| Formula | Space group | Case | Method | Remark | Result |
|---|---|---|---|---|---|
| Sc$_{2}$OsSn | P4/mmm | - | ML-DFT (r2SCAN) | - | predicted band gap E$_{g}$ 0.00 eV |
| Y$_{2}$OSe$_{2}$ | P4/nmm | diffusion of interstitial Y, ion charge: 3, path: the easiest | ML-HSE06 on a learned potential's paths | - | migration barrier E$_{m}$ 1.59 eV |
| C$_{12}$H$_{13}$BrO$_{2}$ | P2$_{1}$ | - | ML-r2SCAN+rVV10 | - | CBM effective mass 6.2 m0 |
| Zr$_{5}$Sc$_{3}$Co$_{9}$B$_{6}$N | P1 | - | ML-DFT (r2SCAN) | - | predicted band gap E$_{g}$ 0.00 eV |
| Ta$_{4}$(CO$_{3}$)Cl$_{6}$·H$_{2}$O | P2$_{1}$/m | neutral Ta-site vacancy, under tantalum-rich conditions | ML-r2SCAN+rVV10 | - | E$_{form}$ 6.27 eV |
| Al0.8125Ga0.1875P/Zn0.25Cd0.125Mg0.625S0.875Te0.125 on GaP(001) | - | - | ML-HSE06 with spin–orbit coupling | this method failed a lab check | valence band lineup (Al$_{0.8125}$Ga$_{0.1875}$P measured from Zn$_{0.25}$Cd$_{0.125}$Mg$_{0.625}$S$_{0.875}$Te$_{0.125}$) 0.35 eV |
| MgCu2-type YPt$_{2}$(111) deposited on orthorhombic ZnSiN$_{2}$(010), fit 2 | - | - | ML-r2SCAN+rVV10 | this method failed a lab check | work of separation 2.81 J/m² |
| C16H28N6O18P4Zn2 | P-1 | - | ML-r2SCAN+rVV10 | - | CBM effective mass 12.7 m0 |
| Rb$_{8}$SnO$_{6}$ | P6$_{3}$cm | - | ML-DFT (r2SCAN) | - | modulus of rigidity 11.8 GPa |
| BaAgInTe$_{3}$ | P2$_{1}$/m | (301)-oriented surface, from the bulk band edges | ML-hybrid DFT (HSE06) | - | ionization potential 4.78 eV |
| Au3Cu on Cd2SeTe(001) | - | - | ML-r2SCAN with HSE06 band edges | this method failed a lab check | electron injection barrier 0.13 eV |
| crystalline Hf$_{3}$YN$_{4}$ gate on amorphous HfO$_{2}$ | - | - | ML-DFT (r2SCAN) | a learned potential made the glass | unrelaxed W$_{sep}$ 2.62 J/m² |
| Zn$_{3}$(SeO$_{4}$)$_{2}$·Mg$_{2}$O | P2$_{1}$/c | - | ML-DFT (r2SCAN) | - | CBM effective mass 1.82 m0 |
| largely disordered TlHf gate on amorphous Al$_{2}$O$_{3}$, with 7 O/nm² at the interface | - | - | ML-DFT (r2SCAN) | a learned potential made the glass; this method failed a lab check | gate electrode EWF 4.03 eV |
| Li$_{2}$Ni$_{5}$MnO$_{8}$ | Cmcm | - | ML-r2SCAN+U and HSE06 | - | high-frequency dielectric constant 5.13 |
| a-Si$_{41}$C$_{38}$H$_{13}$N$_{8}$ (2.098 g/cc) | - | - | ML-r2SCAN+rVV10 | a learned potential made the glass | Young's modulus E 141 GPa |
| CaAl$_{2}$SiN$_{4}$ | P3$_{1}$21 | - | ML-hybrid DFT (HSE06) | - | predicted band gap E$_{g}$ 4.68 eV |
| V(110)/Ca-ended CaSnO$_{3}$(010) (orthorhombic perovskite structure) stack | - | - | ML-r2SCAN+rVV10 with HSE06 band edges | - | electron injection barrier -0.06 eV |
| amorphous La$_{0.8}$Er$_{0.2}$O$_{1.29}$N$_{0.14}$–GaN interface | - | - | ML-r2SCAN with hybrid band edges | a learned potential made the glass; this method failed a lab check; 4f levels left out | conduction-edge offset (La$_{0.8}$Er$_{0.2}$O$_{1.29}$N$_{0.14}$ relative to GaN) 1.22 eV |
| Cu | Fm-3m | dilute La solute | ML-DFT (r2SCAN) | - | impurity solution energy relative to its pure element 2.32 eV |
| RuOsTe4 | P212121 | - | ML-r2SCAN+rVV10 | - | formation energy per atom -0.26 eV per atom |
| RbGe3As3 | Pnma | Se on As's site, in the growth that favours it most | ML-r2SCAN+rVV10 with HSE06 band edges | further charges may be stable | defect formation energy with E$_{F}$ halfway between the VBM and CBM 1.15 eV |
| Y$_{2}$BiSb | R-3m | (10-14)-oriented surface | ML-r2SCAN+rVV10 | - | WF 4.03 eV |
| NbS4 | C2/c | N on S's site | ML-hybrid DFT (HSE06) | further charges may be stable | (0/+1) thermodynamic transition level above the valence band edge 0.24 eV |
| a-In$_{8}$Te$_{92}$ (at.%) | - | - | ML-DFT (r2SCAN) | a learned potential made the glass | static dielectric constant ε$_{0}$ 39.0 |
| interface of SrTi$_{0.75}$Zr$_{0.25}$O$_{3}$ with CaSnO$_{3}$, strained to PbZr$_{0.25}$Ti$_{0.75}$O$_{3}$ (001) | - | - | an ML model of a dielectric-dependent hybrid with spin–orbit coupling | this method failed a lab check | valence band lineup (SrZr$_{0.25}$Ti$_{0.75}$O$_{3}$ measured from CaSnO$_{3}$) 0.84 eV |
| single-layer antimonene supported on Sn(100) | - | - | ML-r2SCAN+rVV10 with HSE06 band edges | this method failed a lab check | electron injection barrier 0.74 eV |
| C$_{14}$H$_{12}$InS$_{5}$O$_{8}$ | Aea2 | pair of S_O and O_S antisite defects, charge: 0 | ML-r2SCAN+rVV10 | - | ΔE for site exchange of a nearby atom pair 1.12 eV |
| GeSe | Cmcm | - | ML-hybrid DFT (HSE06) | - | predicted band gap E$_{g}$ 0.43 eV |
| W$_{52}$Hf$_{37}$Ni$_{11}$ metallic glass (at.%) | - | - | ML-DFT (r2SCAN) | a learned potential made the glass | formation energy 0.18 eV per atom |
| Fe$_{70}$Pt$_{12}$B$_{18}$ metallic glass (at.%) | - | - | ML-DFT (r2SCAN) | a learned potential made the glass | ρ 9.15 g/cm^3 |
| Y$_{2}$MgRh$_{2}$ | R-3m | - | ML-DFT (r2SCAN) | - | Drude plasma frequency 3.91 eV |